ML-r2SCAN gives the (105) surface of La4Co2Rh [I-42d] an E_surf of 0.81 J m⁻².